Surrogate-model predictions

Q: What does ML-RPBE give for the (31-2) surface of Sr2La4Sb3Pd6 (C2/m)?
A: The OOH adsorption energy (RPBE) is 1.84 eV.

Q: What does ML-HSE give for amorphous SiSrOxNy (Si:Sr = 54:46, O:N = 72:28) (remark: a learned potential made the glass)?
A: The estimated Eg (with band tails) is 3.94 eV.

Q: What does ML-r2SCAN+rVV10 give for Cs2Mg3Br8 (C2/m)?
A: The formation energy is -1.80 eV atom⁻¹.

Task: estimate the ML-r²SCAN result for tetragonal IrPdZr₄ (P4/mmm).
Answer: estimated Eg 0.00 eV

Task: estimate the ML-r2SCAN+rVV10 result for monoclinic H₃InO₃ (P2₁/m).
Answer: electron band mass 0.38 m0

Task: estimate the ML-r²SCAN result for ScPd2Ga on Ge(110).
Answer: γ_int 0.48 J/m²

Task: estimate the ML-HSE result for Rb5Ba3Mn2MoO18 (P-1).
Answer: optical permittivity ε_opt 3.10

Q: What does ML-BEEF-vdW, on RPBE's structures give for tetragonal Ge₂Ni₂Zr(100) (I4/mmm)?
A: The HCOO adsorption energy (BEEF-vdW) is -2.31 eV.